Estimates from a network trained on simulations for materials that may not exist (not simulated directly)

sodium dodecahydro-closo-dodecaborate (Na2B12H12) in P21/c by ML-DFT (r2SCAN) → static permittivity 4.46
ScPt2Sb in Cmcm, (001) surface by ML-DFT (r2SCAN) → work function 4.37 eV
germanium-tellurium-selenium-sulfur glass (18 at.% Ge, 46 at.% Te, 31 at.% Se and 5 at.% S) by ML-hybrid DFT (HSE06) (remark: a learned potential made the glass) → predicted gap without tail states 1.64 eV
La5Ga2Sn5 in C2/m by ML-DFT (r2SCAN) → bulk modulus 57 GPa
K(110) on Al-ended AlB2(0001) by ML-r2SCAN+rVV10 (remark: this method failed a lab check) → work of separation 1.13 J/m²
Ca3Sc deposited on a-Al2O3 by ML-DFT (r2SCAN) (remark: a learned potential made the glass) → unrelaxed work of separation 3.17 J/m²
MgAl2Te4 in R-3m, at a temperature of 300 K by ML-r2SCAN+rVV10 → isotopically pure lattice thermal conductivity 6.4 W/(m K)
(001)-oriented BaNiC2 surface in P41 by ML-DFT (r2SCAN) → ionization energy 1.74 eV